- Al₁.₇Ga₀.₃O₃: ML-estimated Debye temperature Θ_D ~ 850 K
Chapter 3 focuses on MnRuZr2ClO13, with an ML-estimated atomic volume of 16.5 Å³.
Per our discussion, Ta₂Ca₂SO₁₀ has an ML-estimated volume per atom of 13.63 Å³.
props['Zr0.95Ce0.05ClO0.43']['ML-estimated C33'] = '80 GPa'